Rough figures, taken from calculations and perturbed at random

Q: What does approximate HSE give for a pair made of a H interstitial and Si at the Ga position (H$_\text{i}$–Si$_\text{Ga}$) in monoclinic gallium oxide?
A: The binding energy E$_{b}$ (positive = bound) for E$_{F}$ at the CBM is 0.38 eV.

Task: estimate the approximate HSE result for a pair made of F at the O position and Al at the Hf position (F$_\text{O}$–Al$_\text{Hf}$) in hafnium oxide (HfO$_{2}$) (space group Pca2$_{1}$, orthorhombic).
Answer: binding energy E$_{b}$ (positive = bound) for (Al$_\text{Hf}$-F$_\text{O}$)[0] from Al$_\text{Hf}$[−1] + F$_\text{O}$[+1] 0.63 eV

Q: What does approximate HSE give for a pair made of W at the Mo position and P at the S position (W$_\text{Mo}$–P$_\text{S}$) in molybdenite (molybdenum disulfide) (space group P6$_{3}$/mmc, hexagonal)?
A: The binding energy E$_{b}$ (positive = bound) for E$_{F}$ at midgap is 0.12 eV.

Task: estimate the approximate HSE result for a pair made of P at the Si position and Al at the Si position (P$_\text{Si}$–Al$_\text{Si}$) in 4H-silicon carbide (space group P6$_{3}$mc, hexagonal).
Answer: binding energy E$_{b}$ (positive = bound) for E$_{F}$ at midgap 0.82 eV

Task: estimate the approximate HSE result for a pair made of a H interstitial and a missing O atom (H$_\text{i}$–v$_\text{O}$) in IGZO (InGaZnO$_{4}$) (space group P2/m, monoclinic) (ordered arrangement of the alloy atoms).
Answer: binding energy E$_{b}$ (positive = bound) for (v$_\text{O}$-H$_\text{i}$)[+1] from v$_\text{O}$[0] + H$_\text{i}$[+1] 0.39 eV

Task: estimate the approximate HSE result for a pair made of Si at the In position and C at the O position (Si$_\text{In}$–C$_\text{O}$) in bixbyite indium oxide (space group Ia$\bar{3}$, cubic) (remark: the host may rearrange around C_O–Si_In(+7); C_O–Si_In(+7) may not be converged; C_O(+6) may not be converged).
Answer: binding energy E$_{b}$ (positive = bound) for (C$_\text{O}$-Si$_\text{In}$)[+7] from C$_\text{O}$[+6] + Si$_\text{In}$[+1] -0.22 eV

Q: What does approximate HSE give for Cd on Ga's site next to a vacancy of P in zinc-blende GaP (space group F-43m) (remark: v_P can rearrange into a lower defect)?
A: The binding energy E$_{b}$ (positive = bound) for E$_{F}$ at midgap is 1.48 eV.

Q: What does approximate HSE give for a pair made of antisite N on the B sublattice and Al at the B position (N$_\text{B}$–Al$_\text{B}$) in hexagonal boron nitride?
A: The binding energy E$_{b}$ (positive = bound) for (Al$_\text{B}$-N$_\text{B}$)[0] from Al$_\text{B}$[0] + N$_\text{B}$[0] is -0.08 eV.

Q: What does approximate HSE give for a pair made of a Cu interstitial and C at the O position (Cu$_\text{i}$–C$_\text{O}$) in alpha-quartz silica (space group P3$_{2}$21, trigonal)?
A: The binding energy E$_{b}$ (positive = bound) for (C$_\text{O}$-Cu$_\text{i}$)[−1] from C$_\text{O}$[−2] + Cu$_\text{i}$[+1] is 3.57 eV.

Task: estimate the approximate HSE result for a pair made of a Cr interstitial and a Ga substitutional (Cr$_\text{i}$–Ga$_\text{Si}$) in diamond cubic silicon (space group Fd$\bar{3}$m, cubic).
Answer: binding energy E$_{b}$ (positive = bound) for (Ga$_\text{Si}$-Cr$_\text{i}$)[0] from Ga$_\text{Si}$[−1] + Cr$_\text{i}$[+1] 0.35 eV

Task: estimate the approximate HSE result for an oxygen–lanthanum divacancy (v$_\text{O}$–v$_\text{La}$) in rhombohedral lanthanum aluminate.
Answer: binding energy E$_{b}$ (positive = bound) for (v$_\text{La}$-v$_\text{O}$)[−2] from v$_\text{La}$[−3] + v$_\text{O}$[+1] 0.43 eV

Q: What does approximate HSE give for a pair made of a missing O atom and Mg at the Sc position (v$_\text{O}$–Mg$_\text{Sc}$) in cubic scandium oxide (space group Ia$\bar{3}$, cubic) (remark: the host may rearrange around Mg_Sc(+1))?
A: The binding energy E$_{b}$ (positive = bound) for Fermi level at the host's own trapped hole's level is -0.09 eV.

Q: What does approximate HSE give for a pair made of a missing Ge atom and Sn at the Ge position (v$_\text{Ge}$–Sn$_\text{Ge}$) in zincblende SiGe (space group F$\bar{4}$3m, cubic) (ordered arrangement of the alloy atoms) (remark: Sn_Ge–v_Ge(-1) can rearrange into a lower defect; Sn_Ge(0) can rearrange into a lower defect; v_Ge(-1) can rearrange into a lower defect)?
A: The binding energy E$_{b}$ (positive = bound) for (Sn$_\text{Ge}$-v$_\text{Ge}$)[−1] from Sn$_\text{Ge}$[0] + v$_\text{Ge}$[−1] is 0.31 eV.

Q: What does approximate HSE give for Mg on Ti's site next to Mg on Ti's site in rutile TiO2 (space group P42/mnm) (remark: sensitive to the host's soft mode; Mg_Ti–Mg_Ti(-4) may not be converged)?
A: The binding energy E$_{b}$ (positive = bound) for (Mg$_\text{Ti}$-Mg$_\text{Ti}$)[−4] from Mg$_\text{Ti}$[−2] + Mg$_\text{Ti}$[−2] is 0.02 eV.

Task: estimate the approximate HSE result for a pair made of Sc at the Hf position and F at the O position (Sc$_\text{Hf}$–F$_\text{O}$) in HZO (HfZrO$_{4}$) (space group Pc, monoclinic) (ordered arrangement of the alloy atoms).
Answer: binding energy E$_{b}$ (positive = bound) for neutral defects 5.08 eV

Q: What does approximate HSE give for a pair made of Hf at the Al position and Hf at the Al position (Hf$_\text{Al}$–Hf$_\text{Al}$) in α-alumina (space group R$\bar{3}$c, rhombohedral)?
A: The binding energy E$_{b}$ (positive = bound) for (Hf$_\text{Al}$-Hf$_\text{Al}$)[+2] from Hf$_\text{Al}$[+1] + Hf$_\text{Al}$[+1] is 0.04 eV.

Q: What does approximate HSE give for a pair made of an O interstitial and C at the N position (O$_\text{i}$–C$_\text{N}$) in beta-silicon nitride (remark: the host may rearrange around C_N–O_i(-3); the host may rearrange around O_i(-2))?
A: The binding energy E$_{b}$ (positive = bound) for (C$_\text{N}$-O$_\text{i}$)[−3] from C$_\text{N}$[−1] + O$_\text{i}$[−2] is -0.58 eV.

Task: estimate the approximate HSE result for a pair made of Si at the Zr position and Ge at the Zr position (Si$_\text{Zr}$–Ge$_\text{Zr}$) in baddeleyite (zirconia).
Answer: binding energy E$_{b}$ (positive = bound) for (Ge$_\text{Zr}$-Si$_\text{Zr}$)[−2] from Ge$_\text{Zr}$[−2] + Si$_\text{Zr}$[0] 0.56 eV

Task: estimate the approximate HSE result for a tungsten divacancy (v$_\text{W}$–v$_\text{W}$) in 2H-tungsten disulfide (remark: v_W–v_W(-2) may not be converged).
Answer: binding energy E$_{b}$ (positive = bound) for (v$_\text{W}$-v$_\text{W}$)[−2] from v$_\text{W}$[−1] + v$_\text{W}$[−1] 2.26 eV

Q: What does approximate HSE give for a pair made of Si at the Ga position and C at the N position (Si$_\text{Ga}$–C$_\text{N}$) in wurtzite gallium nitride (space group P6$_{3}$mc, hexagonal)?
A: The binding energy E$_{b}$ (positive = bound) for neutral defects is 3.38 eV.

Q: What does approximate HSE give for a pair made of P at the Si position and C at the N position (P$_\text{Si}$–C$_\text{N}$) in sinoite (disilicon dinitride oxide)?
A: The binding energy E$_{b}$ (positive = bound) for (C$_\text{N}$-P$_\text{Si}$)[−2] from C$_\text{N}$[−1] + P$_\text{Si}$[−1] is 0.01 eV.

Q: What does approximate HSE give for P on Ge's site next to Si on Ge's site in alpha-quartz GeO2 (space group P3121) (remark: P_Ge–Si_Ge(-1) has rearranged away from the named sites; the host may rearrange around P_Ge–Si_Ge(-1); the host may rearrange around P_Ge(-1))?
A: The binding energy E$_{b}$ (positive = bound) for (P$_\text{Ge}$-Si$_\text{Ge}$)[−1] from P$_\text{Ge}$[−1] + Si$_\text{Ge}$[0] is 0.11 eV.

Task: estimate the approximate HSE result for a pair made of a H interstitial and a missing Zn atom (H$_\text{i}$–v$_\text{Zn}$) in zincblende zinc sulfide.
Answer: binding energy E$_{b}$ (positive = bound) for E$_{F}$ at the CBM -0.09 eV

Q: What does approximate HSE give for In on Zn's site next to a vacancy of O in wurtzite ZnO (space group P63mc)?
A: The binding energy E$_{b}$ (positive = bound) for neutral defects is 0.76 eV.